Estimates, from a fitted model

Columns: ML-estimated volume per atom [Å³]; ML-estimated Debye characteristic temperature [kelvin]; ML-estimated formation enthalpy [eV/atom]; ML-estimated melting point [kelvin]; ML-estimated Young modulus [GPa]
CaNi2P2H4O10 = 9.4, 560, -1.98, 1188, 123
Hg10IOF4 = 22, 110, -0.68, 641, 30.2
LiY(SiO3)2 = 11.8, 590, -3.33, 1688, 143
ZnTa4Se8 = 21, 220, -0.89, 1645, 93
Rb2TaAgTe4 = 38, 110, -0.69, 965, 15.3
S2C5Mo2 = 12.8, 420, -0.10, 1529, 127
Sr2NdVO6 = 15.0, 390, -3.21, 1995, 119
Cs4As4GeS12 = 30, 160, -0.70, 725, 19.0
BaNaScSi3O9 = 13.2, 520, -3.31, 1726, 121
Na3BP3H3O12 = 11.0, 460, -2.27, 903, 59
KCsBe2O3 = 16.3, 320, -2.43, 1312, 60
La2Co2I = 26, 190, -0.66, 1256, 53
Mg3Sc2Cu2Se2O5 (No. 139) = 13.3, 410, -2.48, 1794, 132
ZrPOCl7 = 27, 170, -1.63, 454, 16.1
YbFePO = 14.4, 330, -1.96, 1798, 147
SmFeGe3 = 18.0, 310, -0.50, 1291, 125
Rb2Pb(HO)6 (No. 148) = 11.8, 260, -1.23, 704, 41.2
Dy2Mo3O12 = 15.2, 320, -2.61, 1452, 76
Te24AsH15S8O8F6 (P-1) = 20, 180, -0.54, 525, 23.0
K2RhF8 = 15.0, 220, -2.11, 560, 23.8
CdSe0.44S0.56 = 26, 200, -0.76, 1537, 47.1
TmCo2B2 = 11.5, 480, -0.58, 1976, 260
Rb3SiTe3 = 40, 130, -0.99, 922, 19.2
Al2SrCl6O = 25, 230, -2.42, 712, 28.0